Estimates, from a fitted model

Columns: ML-estimated formation enthalpy per atom [eV atom⁻¹]; ML-estimated highest zone-centre phonon frequency [THz]; ML-estimated melting point [kelvins]; ML-estimated modulus of compression [GPa]
SnRh4F14 -1.85 18.1 897 43.7
Cs11CaCr6Cl31 -1.94 10.5 990 14.5
Ag8SnTe6 -0.17 5.45 1014 41.6
CaH4TeO6 -1.56 74.9 921 56
TiAu3 -0.33 6.12 1559 165
Ca1.6Sr0.4MnGaO5.05 (Pnma, no. 62) -2.69 22.3 1849 131
Fe2Rh -0.11 7.85 1688 171
MgAgIrF7 -2.16 19.7 857 45.8
Cr2Ga -0.06 8.47 1546 156
DyZn22 -0.15 7.15 938 84
Ba1.72Sr1.28V2O8 -3.07 26.8 1879 73
K0.5Na0.5Cl -2.20 5.52 949 21.3
Cs3Zn2 -0.01 4.21 419 5.4
ScFe3 -0.18 9.30 1642 127
CGe2 0.23 21.1 1393 138
GdF2 -3.83 10.5 1576 82
KScBr4 (P2_1/c, no. 14) -1.99 8.02 786 14.0
Fe(BiS2)2 -0.42 9.72 1079 40.0
Yb6Nd3InSn6S27 -1.44 10.8 1422 68
GaSn2 -0.05 4.83 439 52
NbSi0.72Cu1.28 -0.42 12.7 1723 180
GdV3 0.01 7.99 1478 91
LiNO2 -1.00 41.3 524 25.7
Zr0.2Hf0.8N0.56 (Fm-3m, no. 225) -1.52 16.1 2780 194